Approximate values: calculated results with some random noise added.

The binding energy (positive if they attract) (between neutral defects) for F on O's site next to Nb on Hf's site in monoclinic HfO2 (P21/c), according to approximate HSE, is about 1.08 eV.
Going by approximate HSE, the binding energy (positive if they attract) (between neutral defects) for Be on Al's site next to a vacancy of As in zinc-blende AlAs (F-43m) should be about 2.34 eV.
Approximate HSE puts the binding energy (positive if they attract) (between neutral defects) for an O–Fe defect pair (O_N–Fe_Ga) in wurtzite gallium nitride at about 1.5 eV.
According to approximate HSE, the binding energy (positive if they attract) (between neutral defects) for a H–Y defect pair (H_i–Y_Sn) in α-tin monoxide (P4/nmm) equals 1.5 eV.
Approximate HSE | a Si–Si defect pair (Si_Ga–Si_As) in cubic gallium arsenide | binding energy (positive if they attract) (between neutral defects) | about 1.9 eV
According to approximate HSE, the binding energy (positive if they attract) (between neutral defects) for a N–Cd defect pair (N_P–Cd_Ga) in cubic gallium phosphide equals about 0.8 eV.
